Surrogate-model predictions

P4̄m2 InGaAs₂(100) [zincblende (110)] grown on P4₂/mnm MgF₂(110)
functional: estimated r²SCAN+rVV10
ideal work of separation (W_sep): 0.31 J/m²

Fm3̄m Pt(110) grown on P6̄m2 NbN(101̄0)
functional: estimated r²SCAN+rVV10
ideal work of separation (W_sep): 3.08 J/m²

Pmmn Ag₃Sn(001) grown on I4₁/amd LuPO₄(110)
functional: estimated r²SCAN+rVV10
remark: this method failed a lab check: work of separation
ideal work of separation (W_sep): 0.43 J/m²

Pd(001)/GeO₂(0001) (quartz structure) interface
functional: estimated r²SCAN+rVV10
remark: this method failed a lab check: a work of adhesion's change between two substrates
separation work: 0.55 J/m²